Estimates for ideal, clean interfaces

We ran estimated r²SCAN+rVV10 on hexagonal ruthenium(0001) on top of orthorhombic RuAl2(001) (remark: this method failed a lab check: work of separation) and found that its ideal work of separation (W_sep) is 4.8 J m-2.
When Fm-3m PtSn2(110) on P42/mnm MoO2(100) is calculated with estimated r²SCAN+rVV10, the ideal work of separation (W_sep) is 0.6 J m-2.
When hexagonal boron nitride (0001) on top of cubic cesium fluoride (100) is calculated with estimated r²SCAN+rVV10, the ideal work of separation (W_sep) is 0.2 J m-2.
When Fm-3m VN(100) on P63mc CdS(10-10) is calculated with estimated r²SCAN+rVV10 (remark: this method failed a lab check: work of separation), the ideal work of separation (W_sep) is 0.7 J m-2.
When Cmcm FeAl6(100) on Pnma GdAlO3(100) is calculated with estimated r²SCAN+rVV10 (remark: this method failed a lab check: work of separation), the ideal work of separation (W_sep) is 1.4 J m-2.
We ran estimated r²SCAN+rVV10 on monoclinic tantalum diarsenide (20-1) on top of rhombohedral SrCeN2(10-14) (remark: this method failed a lab check: work of separation) and found that its ideal work of separation (W_sep) is 1.4 J m-2.
When hexagonal BaAg5(10-10) on top of cubic thulium nitride (100) is calculated with estimated r²SCAN+rVV10 (remark: this method failed a lab check: work of separation), the ideal work of separation (W_sep) is 1 J m-2.
We ran estimated r²SCAN+rVV10 on cubic titanium carbide (100) on top of cubic barium oxide (100) (remark: this method failed a lab check: work of separation) and found that its ideal work of separation (W_sep) is 0.8 J m-2.
When cubic ScRh3(111) on top of cubic rhodium(111) is calculated with estimated r²SCAN+rVV10, the ideal work of separation (W_sep) is 5 J m-2.
When cubic ScAuSn(110) on top of cubic Ca3PN(110) is calculated with estimated r²SCAN+rVV10, the ideal work of separation (W_sep) is 1.6 J m-2.
We ran estimated r²SCAN+rVV10 on Pt3Sn(111) on top of hafnium disilicide (111) (remark: this method has passed no lab check, and failed one on pairs that react) and found that its separation work is 3.2 J m-2.
We ran estimated r²SCAN+rVV10 on tetragonal cobalt distannide (110) on top of orthorhombic Ba2PdF6(100) (remark: this method failed a lab check: work of separation) and found that its ideal work of separation (W_sep) is 0.7 J m-2.
When hexagonal copper(I) iodide (10-10) on top of cubic indium phosphide (111)B is calculated with estimated r²SCAN+rVV10, the ideal work of separation (W_sep) is 0.5 J m-2.
When Pm-3m TiRu(110) on R-3 CaPdF6(01-12) is calculated with estimated r²SCAN+rVV10 (remark: this method failed a lab check: work of separation), the ideal work of separation (W_sep) is 4.4 J m-2.
When orthorhombic Y3Ge5(010) on top of cubic niobium(110) is calculated with estimated r²SCAN+rVV10, the ideal work of separation (W_sep) is 3 J m-2.
We ran estimated r²SCAN+rVV10 on cubic NdPt2(100) on top of hexagonal dysprosium(10-10) and found that its ideal work of separation (W_sep) is 3.4 J m-2.